At the ML-r2SCAN meta-GGA level, NdCrB4 (Pbam) shows a modulus of elasticity in shear of 193 GPa.

At the ML-DFT (PBEsol) level, Ca3RhBi3 (C2/m) shows a modulus of elasticity in shear of 19 GPa.

According to ML-r2SCAN meta-GGA, ThCo2GeC (P4mm) has a modulus of elasticity in shear of 79 GPa.

At the ML-r2SCAN meta-GGA level, Ni5SiBi (P4/mmm) shows a modulus of elasticity in shear of 54 GPa.